Neural-network predictions for known or invented materials.

the La5C2Br9(001) surface (P-1, no. 2) was studied in ML-r2SCAN+rVV10, where its surface energy γ equals 0.28 J/m2.
the Sn3Mn(01-13) surface (P3m1, no. 156) was studied in ML-r2SCAN meta-GGA, where its surface energy γ equals 0.55 J/m2.
the Cu2Si2As3P(20-1) surface (C2, no. 5) was studied in ML-r2SCAN+rVV10, where its surface energy γ equals 0.87 J/m2.
The (21-1) surface of Ca8Si4GeAs6P6 (P21) was studied in ML-r2SCAN meta-GGA, where its surface energy γ equals 0.70 J/m2.
the AlZn3Nb2(10-11) surface (P63/mmc, no. 194) was studied in ML-r2SCAN meta-GGA, where its surface energy γ equals 2.19 J/m2.
the RhTc2Al4N(10-14) surface (R-3m, no. 166) was studied in ML-r2SCAN meta-GGA, where its surface energy γ equals 2.04 J/m2.
the Fe17Y2C2(10-1) surface (C2/m, no. 12) was studied in ML-r2SCAN meta-GGA, where its surface energy γ equals 2.19 J/m2.
The (201) surface of Y2Hf3Zn3Cu9As10 (P-42m) was studied in ML-r2SCAN meta-GGA, where its surface energy γ equals 0.80 J/m2.
The (331) surface of ZnCu4In (F-43m) was studied in ML-r2SCAN meta-GGA, where its surface energy γ equals 1.31 J/m2.
Within ML-r2SCAN+U, the CoCaBaF7(100) surface (P2/c, no. 13) is found to have a surface energy γ of 0.46 J/m2.
Within ML-r2SCAN+rVV10, the TiO2(100) surface (Pnma, no. 62) is found to have a surface energy γ of 0.74 J/m2.
Within ML-r2SCAN meta-GGA, the SrSe3(111) surface (P-421m, no. 113) is found to have a surface energy γ of 0.36 J/m2.
the WTaGe(110) surface (P4/nmm, no. 129) was studied in ML-r2SCAN meta-GGA, where its surface energy γ equals 1.98 J/m2.
Within ML-r2SCAN meta-GGA, the LaMg2GeN(001) surface (P4/mmm, no. 123) is found to have a surface energy γ of 1.03 J/m2.
the Mg2CdZn3Te2O12(0001) surface (R3m, no. 160) was studied in ML-r2SCAN meta-GGA, where its surface energy γ equals 0.98 J/m2.
the AgAc3S2(001) surface (Cmcm, no. 63) was studied in ML-r2SCAN+rVV10, where its surface energy γ equals 0.84 J/m2.